Machine-learning estimates, not calculations

ML-estimated HSE06 gives an interstitial Li atom next to the Ti-on-Hf substitution in polar orthorhombic HfO2 (remark: shallow levels aren't counted) a 0/-1 level, VBM-referenced of 4.89 eV.

ML-estimated HSE06 predicts that the Nb_Al-S_O complex in alpha-Al2O3 (space group R-3c) (remark: shallow levels aren't counted) has a -1/-2 level relative to the VBM of 7.6 eV.